Compound & Space group & Functional & Remark & Result \\
\hline
La$_4$PtP$_3$ & Pmm2 & ML-DFT (r2SCAN) & - & formation energy -1.56 eV per atom \\
ScSb(LaO$_3$)$_2$ & R$\bar{3}$ & ML-G0W0 with spin-orbit coupling & - & estimated band gap 3.86 eV \\
Y$_{18}$Si$_{12}$Sc$_{7.5}$O$_{62.4}$ glass & - & ML-DFT (r2SCAN) & a learned potential made the glass & formation energy -3.47 eV/atom \\
SrAu$_2$F$_8$ (010) surface & Pnnm & an ML model of the study of adsorption in HSE06 (starting from r2SCAN+rVV10's structures) & - & adsorption energy of S by HSE06 1.56 eV \\
Sn0.81B0.19O1.91 glass & - & ML-r2SCAN with HSE06's shift & a learned potential made the glass; this method failed a lab check & estimated Tauc gap 2.50 eV \\
Ru host with Zn solute at T = 500 K & - & ML-DFT (r2SCAN) & - & free energy of segregation to grain boundaries -0.47 eV \\
Mg$_5$WB$_9$ & Cmcm & ML-DFT (r2SCAN) & - & bulk modulus 146 GPa \\
glassy FeNbB (atomic ratio Fe:Nb:B = 69:3:28) & - & ML-DFT (r2SCAN) & a learned potential made the glass & density 7.27 g/cm³ \\
monolayer PbI$_2$ contacted by Ir(110) & - & ML-r2SCAN+rVV10 & - & unrelaxed work of separation 1.34 J/m² \\
K$_6$Li$_5$Tl$_4$In$_5$F$_{30}$ & P2$_1$/c & ML-r2SCAN+rVV10 & - & formation energy -2.88 eV per atom \\
YZn12 on CdSe(0001) & - & ML-r2SCAN with HSE06 band edges & this method failed a lab check & electron barrier -0.32 eV \\
ScWReO$_8$ & P3m1 & ML-hybrid DFT (HSE06) & - & estimated band gap 4.71 eV \\
cubic PbSe(110)/rhombohedral La$_4$Ti$_3$O$_{12}$(0001) stack & - & ML-r2SCAN+rVV10 with HSE06 band edges & - & valence offset (film less substrate) 2.73 eV \\
AlSb$_{0.375}$As$_{0.625}$/Ga$_{0.5625}$In$_{0.4375}$P heterostructure, strained to GaAs (001) & - & ML-HSE06 + SOC & this method failed a lab check & hole barrier from the first layer into the second 0.63 eV \\
MnAs2Se4 & C2/m & ML-r2SCAN+rVV10 & - & formation energy -0.32 eV per atom \\
YbScGaAu & Pnma & ML-DFT (r2SCAN) & without LO-TO splitting & highest zone-center phonon frequency 212 cm⁻¹ \\